Machine-learning estimates, not calculations

YMg(100)/Be(0001) stack
functional: ML-estimated r²SCAN+rVV10
work of interfacial separation: 2.7 J/m²

Pd<sub>4</sub>Se(001)/Rb<sub>2</sub>SnCl<sub>6</sub>(100) stack
functional: ML-estimated r²SCAN+rVV10
remark: this method failed a lab check: work of separation
work of interfacial separation: 0.47 J/m²